Learned estimates of DFT results for real and hypothetical materials:

According to ML-DFT-r2SCAN, triclinic CuCa6SeO10 (space group #1) has a G of 56 GPa.
According to ML-DFT-r2SCAN, orthorhombic Al5Sr (space group #65) has a bulk modulus of 60 GPa.
According to ML-r2SCAN, quasi-harmonic to first order, orthorhombic TiMn2S4 (space group #74) has an α_V/3 at 300 K (r2SCAN) of 12.4 ppm/K.
According to ML-r2SCAN+rVV10, a TiN(110) contact to monolayer WSSe (S side down) has an unrelaxed work of adhesion of 1.18 J m⁻².